A fitted model's guesses for materials that may not exist:

Y3CrSe6 in Pnnm, (101) surface, from the bulk band edges by ML-r2SCAN+rVV10 → ionization potential 5.55 eV
GeS2 in Fdd2, (100) surface, from the bulk band edges by ML-DFT-HSE06 → ionization potential 7.29 eV
β-(Al0.125Ga0.875)2O3/β-Al1.25In0.25Ga0.5O3 heterojunction grown on β-Al0.5In0.25Ga1.25O3(001) by an ML model of a dielectric-dependent hybrid + SOC (remark: this method failed a lab check) → hole barrier from the first layer into the second 0.23 eV
Immm CsS(011) on Fm-3m PbS(100) by ML-r2SCAN+rVV10 with HSE06 band edges → valence offset (film less substrate) -0.12 eV
TiGeSi in C2/c by ML-DFT-r2SCAN → mean linear thermal expansion at 300 K 11.5 ppm/K
barium copper sulfide fluoride in P4/nmm by ML-GW (G0W0@r2SCAN) → estimated band gap 2.65 eV
K3CdTe3 in C2/m by ML-DFT-r2SCAN → electronic permittivity by r2SCAN 4.80
MgPr2Te4 in I-42d, (001)-oriented surface by ML-RPBE → adsorption energy of H by RPBE 1.05 eV
Si/ZnCdS (Zn fraction 0.125) heterojunction grown on Si(001) by ML-HSE06 + SOC (remark: this method failed a lab check) → hole barrier from the first layer into the second 0.97 eV
La6YRh4 in P1 by ML-DFT-r2SCAN → bulk modulus 48.9 GPa
InAlSe2 in Cm, In migration by the interstitial mechanism, charge: 2, path: the easiest by ML-r2SCAN+rVV10 on a learned potential's paths → migration barrier 0.33 eV
monolayer ZrSe2 on a NbS2 electrode by ML-r2SCAN+rVV10 → unrelaxed work of separation 0.27 J/m²
a-La0.71Lu0.29O0.6N0.6 by ML-r2SCAN+rVV10 (remark: a learned potential made the glass) → density 6.90 g/cm³
monolayer MoSSe (S side down) on Td-MoTe2 by ML-r2SCAN+rVV10 → unrelaxed work of separation 0.28 J/m²
CsSr2Bi in R-3m by ML-r2SCAN+rVV10 → bulk modulus 10.7 GPa
Am4S7 in P-42m, neutral V_Am center, Am-rich chemical potentials by ML-DFT-r2SCAN → defect formation energy 5.77 eV
tetragonal Ta2Ni(211) on a tetragonal Ba2SnO4(001) substrate by ML-r2SCAN+rVV10 with HSE06 band edges (remark: this method failed a lab check) → electron barrier 0.23 eV
monolayer MoTe2 on an Ag(111) electrode by ML-r2SCAN+rVV10 with HSE06 band edges (remark: this method failed a lab check) → electron barrier 0.42 eV
ScAg4Sn in P6/mmm by ML-DFT-r2SCAN → resistivity at 300 K 21.1 μΩ cm
AsTeI in P3m1 by ML-r2SCAN+D4 → mean lattice thermal conductivity with one isotope of each element at 300 K by the Boltzmann equation in r2SCAN 1.91 W/(m K)
Re(0001)/scheelite-structured SrMoO4(112) interface by ML-r2SCAN+rVV10 with HSE06 band edges → electron barrier 0.99 eV
TiAu5Al2 in Immm by ML-DFT-r2SCAN → plasma frequency 4.06 eV
ordered Hf0.75Ti0.25O2 in P-1, Nb_Hf center by an ML model of the study of a defect (r2SCAN, against HSE06's band edges) (remark: further charges may be stable) → defect's formation energy in mid-gap, under the growth that favours it -0.27 eV
a-Ga2O3-In2O3-HfO2 (molar ratio 39.8:37.2:23) by ML-DFT-r2SCAN (remark: a learned potential made the glass) → static dielectric constant 14.7